Estimated by a model fitted to DFT

wurtzite GaN [P63mc], first-neighbour pair formed by the O_N substitutional defect and interstitial Cu / ML-estimated HSE06 / binding energy of the complex formed via O_N(+1) + Cu_i(+1) → O_N–Cu_i(+2) -0.47 eV
Si [Fd-3m], Pd hopping via vacancies, diamond-cubic, on Si's site, paired with a vacancy of Si, charge 0 / estimated r2SCAN / migration barrier 1.21 eV
cubic Sc2O3, one Mg atom in place of a host Sc atom and Ta occupying one Sc site on neighbouring sites / estimated HSE06 / binding energy of the pair in charge state +1 0.63 eV
α-Al2O3, Cl_O substitutional defect next to one P atom in place of a host Al atom / ML-predicted HSE06 (remark: shallow levels aren't counted) / -1/-3 level below the conduction band minimum 1.22 eV
zinc-blende InP, nearest-neighbour pair of a single Na atom replacing In and an empty In lattice site / ML-predicted HSE06 (remark: shallow levels aren't counted) / ε(-3/-4) measured down from the conduction band edge 0.01 eV
bulk 2H-WSe2, La_W-Nb_W pair / ML-HSE06 / binding energy of the pair in charge state -3 -0.77 eV
AlN [P63mc], +2 state of Ge in interstitial configuration, wurtzite / ML-predicted HSE06 / kinetic barrier to long-range diffusion 1.28 eV
m-zirconia, C substitutional on O neighboring interstitial vanadium / estimated HSE06 hybrid DFT / binding energy (positive if they attract) (C_O(+3) + vanadium_i(+2) → C_O–vanadium_i(+5)) -0.24 eV
HfZrO4, +2 state of Fe interstitial, ordered ferroelectric / ML-estimated r2SCAN / energy barrier for diffusion (excluding formation) 2.33 eV
monoclinic HfO2, iron substituting for hafnium next to lutetium at a hafnium site / ML-predicted HSE06 (remark: shallow levels aren't counted) / energy of the +2/+1 transition above the valence band top 0.07 eV
β-Si3N4, C on Si's site next to Ta on Si's site / estimated HSE06 / binding energy (positive if they attract) (C_Si(-2) + Ta_Si(0) → C_Si–Ta_Si(-2)) 2.16 eV
orthorhombic Si2N2O, Cl_O-P_N complex / ML-HSE06 / binding energy of the pair in charge state +2 -0.44 eV
2H-MoS2 [P63/mmc], Mn_i interstitial beside aluminum on the molybdenum site / ML-HSE06 / binding energy for E_F pinned at mid-gap 2.42 eV
3C-SiC, Ta_C bound to a nearest-neighbour C vacancy in charge state -1 / ML-estimated r2SCAN / migration barrier 5.22 eV
crystalline InGaZnO4, with Ga and Zn ordered in rows, Sn_In substitutional defect paired with one Fe atom in place of a host Ga atom at nearest-neighbour distance / surrogate HSE06 / binding energy of the pair in charge state +1 -0.02 eV
GaP, Co(i)^+3, zinc-blende / surrogate HSE06 / migration energy 1.2 eV